Estimated by a model fitted to DFT

Within estimated HSE06, a defect pair of a La dopant on a Ga site and Cr at an interstitial site in β-Ga2O3 is found to have an E_bind (La_Ga^{0} + Cr_i^{0} ⇌ (La_Ga–Cr_i)^{0}, positive means attraction) of 0.21 eV.
A defect pair of a F dopant on a P site and a Mn dopant on an In site in In1 P1 was studied in estimated HSE06, where its E_bind (F_P^{+1} + Mn_In^{-1} ⇌ (F_P–Mn_In)^{0}, positive means attraction) equals 0.91 eV.
Within ML-HSE06, La on Al's site next to Na on Al's site in α-Al2O3 (space group R-3c) is found to have an E_bind (La_Al^{0} + Na_Al^{-2} ⇌ (La_Al–Na_Al)^{-2}, positive means attraction) of 0.29 eV.
A defect pair of a Te dopant on an O site and an Y dopant on a Sn site in cassiterite (SnO2) was studied in ML-HSE06, where its E_bind (Te_O^{+4} + Y_Sn^{-1} ⇌ (Te_O–Y_Sn)^{+3}, positive means attraction) equals 2.58 eV.
A defect pair of a Mg dopant on a Ga site and K at an interstitial site in Ga1 N1 was studied in ML-HSE06, where its E_bind (Fermi level at the conduction band minimum, positive means attraction) equals 0.67 eV.
Within ML-estimated HSE06, a defect pair of an I dopant on an O site and a Zn dopant on a Si site in α-quartz SiO2 (space group #154) is found to have an E_bind (I_O^{+2} + Zn_Si^{+1} ⇌ (I_O–Zn_Si)^{+3}, positive means attraction) of 4.74 eV.
A defect pair of a F dopant on a C site and a Sb dopant on a Si site in 4H-SiC was studied in estimated HSE06, where its E_bind (neutral defects, positive means attraction) equals 2.47 eV.
Within ML-HSE06, a defect pair of a Na dopant on a Ga site and a S dopant on an As site in As1 Ga1 is found to have an E_bind (neutral defects, positive means attraction) of 2.27 eV.